Machine-learning estimates, not calculations

At the estimated HSE level, arsenic interstitial migration in wurtzite gallium mononitride in P63mc (q=+5) shows a migration barrier of 2.13 eV.
At the ML-predicted HSE level, an indium–iron defect pair (In_Zr–Fe_i) in monoclinic zirconium(IV) oxide in P21/c (remark: shallow levels aren't counted) shows a (2+/+) CTL above the VBM of 1.92 eV.
At the ML-estimated HSE level, an arsenic–niobium defect pair (As_Ga–Nb_In) in indium gallium zinc oxide in P2/m (ordered alloy structure) shows a pairing energy (positive = bound) for Fermi energy at mid-gap of -0.94 eV.
At the ML-estimated HSE level, an aluminum–iron defect pair (Al_Sc–Fe_i) in bixbyite scandium sesquioxide (remark: shallow levels aren't counted) shows a (2+/+) CTL above the VBM of 2.65 eV.
At the ML-estimated HSE level, a manganese–chromium defect pair (Mn_Ga–Cr_i) in beta-gallium sesquioxide shows a pairing energy (positive = bound) for Mn_Ga⁻ + Cr_i²⁺ ⇌ (Mn_Ga–Cr_i)⁺ of 1.3 eV.
At the ML-estimated HSE level, a vacancy–nitrogen defect pair (Vac_Si–N_i) in c-elemental silicon (remark: shallow levels aren't counted) shows a (0/−) CTL above the VBM of 0.78 eV.
According to surrogate HSE, a barium–nitrogen defect pair (Ba_Al–N_O) in theta-aluminum(III) oxide (remark: shallow levels aren't counted) has a (−/2−) CTL below the CBM of 2.81 eV.
At the estimated HSE level, P migration by the interstitial mechanism in SiC in F-43m (3C, charge +1) shows a migration barrier of 1.96 eV.
According to ML-HSE, a nitrogen–scandium defect pair (N_O–Sc_Hf) in polar orthorhombic hafnium(IV) oxide in Pca21 (remark: shallow levels aren't counted) has a (0/−) CTL below the CBM of 3.89 eV.
According to ML-estimated HSE, Ge on Sn's site next to Sr on Sn's site in alpha-SnO in P4/nmm has a pairing energy (positive = bound) for Ge_Sn⁰ + Sr_Sn⁰ ⇌ (Ge_Sn–Sr_Sn)⁰ of 0.1 eV.
At the surrogate HSE level, a sulfur–chromium defect pair (S_O–Cr_i) in α-quartz silicon(IV) oxide shows a pairing energy (positive = bound) for neutral pair from neutral constituents of 0.48 eV.
At the ML-HSE level, an arsenic–tin defect pair (As_N–Sn_Al) in wurtzite aluminium nitride in P63mc shows a pairing energy (positive = bound) for As_N⁰ + Sn_Al⁺ ⇌ (As_N–Sn_Al)⁺ of 0.24 eV.
At the surrogate HSE level, a phosphorus–strontium defect pair (P_Hf–Sr_Hf) in hafnium zirconate in Pc (ordered alloy structure) shows a pairing energy (positive = bound) for neutral pair from neutral constituents of 4.16 eV.
According to ML-HSE, a tin–vacancy defect pair (Sn_Ge–Vac_Si) in zinc-blende SiGe (ordered alloy structure) has a pairing energy (positive = bound) for Sn_Ge⁰ + Vac_Si⁺ ⇌ (Sn_Ge–Vac_Si)⁺ of 0.72 eV.
According to surrogate HSE, a copper–manganese defect pair (Cu_Zn–Mn_Zn) in wurtzite zinc monoxide has a pairing energy (positive = bound) for Cu_Zn⁰ + Mn_Zn⁺ ⇌ (Cu_Zn–Mn_Zn)⁺ of 0.25 eV.
At the estimated HSE level, B migration by the interstitial mechanism in ZnTe in F-43m (zinc-blende, charge +3) shows a migration barrier of 1.03 eV.
At the surrogate HSE level, a boron–chlorine defect pair (B_In–Cl_i) in zinc-blende indium monophosphide in F-43m (remark: shallow levels aren't counted) shows a (0/−) CTL above the VBM of 0.97 eV.
At the estimated HSE level, a zinc–manganese defect pair (Zn_Si–Mn_i) in beta-trisilicon tetranitride (remark: shallow levels aren't counted) shows a (0/−) CTL above the VBM of 3.03 eV.
At the ML-estimated HSE level, interstitial Cr next to interstitial vanadium (V, which isn't a vacancy) in h-BN in P63/mmc shows a pairing energy (positive = bound) for Fermi energy at the valence band edge of -2.13 eV.
At the ML-estimated r²SCAN level, tantalum interstitial migration in zinc-blende ZnSe in F-43m (q=+1) shows a migration barrier of 1 eV.
At the ML-predicted HSE level, an aluminum–fluorine defect pair (Al_W–F_i) in 2H-tungsten(IV) selenide in P63/mmc (remark: shallow levels aren't counted) shows a (−/2−) CTL below the CBM of 0.8 eV.
At the surrogate HSE level, a silver–vacancy defect pair (Ag_Y–Vac_Y) in cubic yttrium sesquioxide in Ia-3 (remark: shallow levels aren't counted) shows a (0/−) CTL above the VBM of 1.38 eV.
According to ML-predicted HSE, Y on Ga's site next to interstitial vanadium (V, which isn't a vacancy) in zinc-blende GaAs in F-43m (remark: shallow levels aren't counted) has a (2+/+) CTL above the VBM of 0.41 eV.
At the ML-HSE level, sulfur interstitial migration in zinc-blende cadmium(II) telluride in F-43m (q=-2) shows a migration barrier of 0.99 eV.